Ba3MgSi2O8 [Amm2], temperature: 300; ML-r2SCAN; mean lattice thermal conductivity with one isotope of each element at 300 K by the Boltzmann equation in r2SCAN: 1.8 W/(m K)
tetragonal Cs4Rb2H3Cl3O3 [P4mm], temp. 300 K; ML-r2SCAN+rVV10; isotopically pure lattice thermal conductivity: 0.6 W/(m K)